To the reader: each result here is what a machine-learned model estimates the named functional would give, not a calculation or measurement. Some random noise has been added.

In surrogate DFT-r2SCAN, the relaxed film-substrate work of separation associated with W(110) bonded to fluorite-structured CaF₂(111) with 0.91 ML of F in between (remark: not checked against measurements) is 0.19 J/m².
In the surrogate DFT-HSE06 description of the Pt_Ge–Sr_Ge center in α-Ge, the binding energy (positive if they attract) (between neutral defects) is about 1.2 eV.
Checked the surrogate DFT-r2SCAN segregation energy (dopant energy at the best interface site minus that inside the semiconductor) for the Bi-on-Ge substitution at the boundary between Ge(100) and a film of amorphous Ho₀.₇Si₀.₃O₁.₄₁N₀.₁₆ (remark: an idealized interface; a learned potential made the glass) and got -0.2 eV.
The surrogate DFT-r2SCAN value of the segregation energy per atom (most stable interface position minus a position inside the semiconductor) for an extra Ag atom between lattice sites at the interface that Si(100) forms with amorphous Al₂O₃ (remark: an idealized interface; a learned potential made the glass) is -1.3 eV.
Method: surrogate DFT-HSE06; property: binding energy (positive if they attract) (between neutral defects); structure: the Fe(Si)-F(Si) complex in diamond cubic Si (Fd-3m); value: 2.4 eV.
Q: What is the surrogate DFT-HSE06 neutral complex binding energy for ML MoS₂ containing a single N atom replacing S and an extra H atom on the monolayer as nearest neighbours? A: 3.45 eV.
Within the surrogate r²SCAN+rVV10 approximation, the work of separation (relaxed separated slabs minus the joined interface, per unit area, with the impurity on its preferred side) for a layer of La(001) on a substrate of B-terminated aluminium diboride-structured TiB₂(0001) with 3.2 S atoms per square nanometre sandwiched between them (remark: this method has passed no lab check, and failed one on pairs that react) takes the value 4.10 J/m².
Based on surrogate r²SCAN+rVV10, the relaxed film-substrate work of separation for Zn(0001)/anti-CdI2-structured Ta₂C(011̄2) with a sheet density of 8.8e14 O atoms per cm² between film and substrate (remark: this method has passed no lab check, and failed one on pairs that react) is estimated at about 0.38 J/m².
In this work, the interface segregation energy (referenced to the dopant inside the semiconductor, negative if the best interface site attracts it) for the Hf interstitial at the plane of contact between V₃Ge and SiGe(110) (remark: an idealized interface) at the surrogate DFT-r2SCAN level is about -2.7 eV.
What does surrogate DFT-HSE06 give for the pair binding energy for neutral pair from neutral constituents (positive = bound) of the vanadium interstitial neighboring the Pt interstitial in zinc-blende gallium(III) antimonide (#216)? 0.99 eV.
[surrogate DFT-r2SCAN] The relaxed work of separation (cost per unit area of detaching the film, with the impurity on the more favourable face) for an interface holding 7.2e14 atoms/cm² of H between Au(111) and rutile-structured RuO₂(101) (remark: not checked against measurements) is about 0.3 J/m².
Surrogate DFT-HSE06 pair binding energy (positive if bound) for neutral pair from neutral constituents for a complex of O-site Sb and Si-site vanadium in sinoite (Si2N2O): 3.7 eV.
The predicted binding energy Eb (positive = bound) for neutral defects for the complex formed by a Ga dopant on a Ge site and a W dopant on a Si site in zinc blende SiGe (F-43m, #216, an ordered alloy), using surrogate DFT-HSE06, is 0.19 eV.
Applied to the interface between Pb(001) and C40-structured TaSi₂(112̄1) containing F at 0.60 monolayer coverage (remark: this method has passed no lab check, and failed one on pairs that react), surrogate r²SCAN+rVV10 gives the separation energy per unit area (after relaxation, impurity kept on the side that minimizes the energy) as 0.87 J/m².
The work of adhesion (energy per area to part the interface into relaxed surfaces, leaving the impurity where the energy is lower) for an interface holding B at a dose of 2.9e14 cm^-2 between Cd(0001) and B-terminated aluminium diboride-structured ZrB₂(0001) (remark: not checked against measurements), according to surrogate DFT-r2SCAN, is 0.6 J/m².
What does surrogate r²SCAN+rVV10 give for the work of separation after relaxation of the TiN(001)/C40-structured TaSi₂(101̄1) boundary decorated with O impurities at 9.0e14 cm⁻² (remark: this method has passed no lab check, and failed one on pairs that react)? about 1.8 J/m².
The surrogate DFT-r2SCAN value of the best-site segregation energy (interface minus semiconductor interior) for the amorphous Y₀.₈Ta₀.₂O₁.₇/SiGe₃(001) heterointerface hosting one Sc atom in an interstitial position (remark: an idealized interface; a learned potential made the glass) is -4.01 eV.
